ML-r2SCAN+rVV10 predicts that germanium-antimony-selenium-sulfur glass (11 at.% Ge, 7 at.% Sb, 39 at.% Se and 43 at.% S) (remark: a learned potential made the glass) has a density of 3.49 g/cm³. ML-r2SCAN meta-GGA predicts that amorphous Fe78P17Co5 (remark: a learned potential made the glass) has a density of 7.27 g/cm³. ML-r2SCAN+rVV10 gives amorphous Zr67Ti22Ge11 oxide (remark: a learned potential made the glass) a density of 5.07 g/cm³. ML-r2SCAN+rVV10 predicts that amorphous Zn89W11 oxide (remark: a learned potential made the glass) has a density of 5.94 g/cm³. ML-r2SCAN+rVV10 gives germanium-tellurium-sulfur glass (25 at.% Ge, 13 at.% Te and 62 at.% S) (remark: a learned potential made the glass) a density of 3.08 g/cm³. ML-r2SCAN+rVV10 gives phosphorus-selenium glass (49 at.% P and 51 at.% Se) (remark: a learned potential made the glass) a density of 3.50 g/cm³. ML-r2SCAN+rVV10 gives Ge<sub>17.6</sub>Zn<sub>13.2</sub>Ta<sub>5.9</sub>O<sub>63.2</sub> glass (remark: a learned potential made the glass) a density of 5.42 g/cm³. ML-r2SCAN+rVV10 gives amorphous Ge10Se56Ni34 (remark: a learned potential made the glass) a density of 5.19 g/cm³. ML-r2SCAN+rVV10 gives Al<sub>29.7</sub>Ta<sub>4.9</sub>La<sub>3.4</sub>O<sub>62</sub> glass (remark: a learned potential made the glass) a density of 4.48 g/cm³. ML-r2SCAN+rVV10 gives B<sub>26</sub>Hf<sub>11.7</sub>O<sub>62.3</sub> glass (remark: a learned potential made the glass) a density of 4.60 g/cm³. ML-r2SCAN+rVV10 gives germanium-tellurium-selenium glass (14 at.% Ge, 28 at.% Te and 58 at.% Se) (remark: a learned potential made the glass) a density of 4.71 g/cm³. ML-r2SCAN+rVV10 gives La<sub>19.5</sub>Nb<sub>7.5</sub>Ta<sub>7.2</sub>O<sub>65.9</sub> glass (remark: a learned potential made the glass) a density of 6.37 g/cm³. ML-r2SCAN+rVV10 predicts that Hf<sub>15.9</sub>Al<sub>12.4</sub>Ti<sub>7.1</sub>O<sub>64.6</sub> glass (remark: a learned potential made the glass) has a density of 6.58 g/cm³. ML-r2SCAN+rVV10 gives Nb<sub>17.8</sub>Al<sub>15.1</sub>O<sub>67.1</sub> glass (remark: a learned potential made the glass) a density of 4.02 g/cm³. ML-r2SCAN+rVV10 predicts that Si<sub>30.3</sub>Al<sub>5.3</sub>B<sub>5.3</sub>O<sub>23.6</sub>N<sub>35.4</sub> glass (remark: a learned potential made the glass) has a density of 2.76 g/cm³. ML-r2SCAN+rVV10 predicts that amorphous 33.1Ta$_{2}$O$_{5}$-32.4HfO$_{2}$-26.8SiO$_{2}$-7.7In$_{2}$O$_{3}$ (mol%) (remark: a learned potential made the glass) has a density of 6.90 g/cm³. ML-r2SCAN+rVV10 gives Hf<sub>27</sub>Zr<sub>4.4</sub>Al<sub>2.4</sub>O<sub>66.3</sub> glass (remark: a learned potential made the glass) a density of 8.67 g/cm³. ML-r2SCAN+rVV10 predicts that Zr<sub>29.1</sub>La<sub>9.7</sub>O<sub>37.9</sub>N<sub>23.2</sub> glass (remark: a learned potential made the glass) has a density of 5.71 g/cm³. ML-r2SCAN+rVV10 predicts that (Ti<sub>0.7</sub>Zr<sub>0.3</sub>)O<sub>2</sub> glass (remark: a learned potential made the glass) has a density of 4.45 g/cm³. ML-r2SCAN+rVV10 predicts that B<sub>28.1</sub>Hf<sub>5.3</sub>Ti<sub>4.6</sub>O<sub>62</sub> glass (remark: a learned potential made the glass) has a density of 3.32 g/cm³. ML-r2SCAN+rVV10 gives amorphous Al57Si34Hf9 oxide (remark: a learned potential made the glass) a density of 3.46 g/cm³. ML-r2SCAN+rVV10 gives silicon-tellurium glass (56 at.% Si and 44 at.% Te) (remark: a learned potential made the glass) a density of 3.95 g/cm³. ML-r2SCAN+rVV10 predicts that aluminum-indium-selenium glass (22 at.% Al, 21 at.% In and 57 at.% Se) (remark: a learned potential made the glass) has a density of 4.66 g/cm³. ML-r2SCAN+rVV10 gives Hf<sub>20.4</sub>Si<sub>6.5</sub>P<sub>5.5</sub>O<sub>67.6</sub> glass (remark: a learned potential made the glass) a density of 6.47 g/cm³.